| formula | space group | functional | predicted VBM–CBM gap [eV] |
|---|---|---|---|
| monoclinic SrGe<sub>7</sub>N<sub>10</sub> | C2/c | ML-DFT-r2SCAN | 2.67 |
| ZnGe2Ir4Ru2O16 | Cm | ML-DFT-r2SCAN | 0.00 |
| tetragonal La<sub>8</sub>Zn<sub>4</sub>In<sub>3</sub>Ga<sub>9</sub>Pd<sub>16</sub> | P-4m2 | ML-DFT-r2SCAN | 0.00 |
| rhombohedral Sr<sub>6</sub>Ge<sub>3</sub>Pd<sub>6</sub>C<sub>2</sub> | R-3m | ML-r²SCAN+rVV10 | 0.00 |